Estimates from a network trained on simulations for materials that may not exist (not first-principles results):

Compound & Symmetry & System & Functional & Remark & Result \\
\hline
VSF3 & Pm & - & ML-r²SCAN+rVV10 & - & m$_e$* 7.3 m₀ \\
Mg$_{32}$CTe$_{31}$ & P$\bar{4}$3m & - & ML-r²SCAN+rVV10 & - & enthalpy of formation -0.93 eV/atom \\
Te$_7$CdBi & P3m1 & (10$\bar{1}$0) face & ML-r²SCAN+rVV10 & - & specific surface energy 0.33 J/m2 \\
orthorhombic Ca$_2$Sn & - & Zn$_\text{i}$ & ML-HSE06 & further charges may be stable & trap level E$_t$ − E$_v$ (+/0) 0.20 eV \\